| crystal | space group | method | remark | result |
|---|---|---|---|---|
| Ba2OBrF | P3m1 | ML-r²SCAN+rVV10 | - | m_e* 0.54 m_e |
| junction between β-Al0.5In0.25Ga1.25O3 and β-Al1.25In0.25Ga0.5O3 grown on β-Al1.5Ga0.5O3(−201) | - | an ML model of a dielectric-dependent hybrid + spin-orbit coupling | this method failed a lab check | E_c(β-Al1.25In0.25Ga0.5O3) - E_c(β-Al0.5In0.25Ga1.25O3) 0.54 eV |